* VIn3Sb4 (P-43m): ML-r2SCAN+rVV10 shear modulus 16 GPa
* Li3Al2Fe4Ag3S12 (Pc): ML-r2SCAN+rVV10 mean lattice thermal conductivity with one isotope of each element at 300 K by the Boltzmann equation in r2SCAN 1.3 W/(m K)
* trigonal Mn3Cu2Rh25 (P3): ML-r2SCAN meta-GGA bulk modulus 243 GPa
* ScNi2/InGaAs2 (001): ML-r2SCAN meta-GGA interface energy 0.1 J/m²
* AuAl2 (111)/monolayer PdS2: ML-r2SCAN+rVV10 unrelaxed work of separation 1.4 J/m²
* cubic ScAl3 (110) on top of cubic Li3Sb (110), coincidence cell 2: ML-r2SCAN+rVV10 with HSE06 band edges (remark: this method failed a lab check) electron barrier 0.5 eV
* tetragonal ordered BeSn0.5Si0.5As2 (I-4), substitutional Al on the Sn site: an ML model of the study of a defect (r2SCAN, against HSE06's band edges) (remark: further charges may be stable) defect's formation energy in mid-gap, under the growth that favours it -0.2 eV
* monoclinic Cd3La2S6(131) (C2/m): ML-r2SCAN meta-GGA ionization potential 5.5 eV
* cubic ZrIr3 (100) on top of InSe (0001) [P-6m2]: ML-r2SCAN+rVV10 with HSE06 band edges (remark: this method failed a lab check) electron barrier 0.5 eV
* Nb4N5/Si (111), with Ca segregated at the interface: ML-r2SCAN meta-GGA interface energy 0.8 J/m²
* monoclinic ordered Ba2.25Sr0.75Dy2Ag4 (Cm): ML-r2SCAN meta-GGA plasma frequency 2.1 eV
* rhombohedral Sr3V2O8(10-14) (R-3c), from the bulk band edges: ML-r2SCAN meta-GGA ionization potential 6.9 eV
* Ba9Ce3Y10Sn6 (P21/m), neutral Ba vacancy, Ba-rich: ML-r2SCAN meta-GGA formation energy 1.0 eV
* amorphous W53Fe18B29 alloy (at.%): ML-r2SCAN meta-GGA (remark: a learned potential made the glass) density 15.0 g/cm³
* triclinic Y24Al7TcO48 (P1): ML-r2SCAN meta-GGA static dielectric constant 14
* monoclinic K2ZrS3 (P21/c): ML-r2SCAN+rVV10 hole mass 1.4 m_e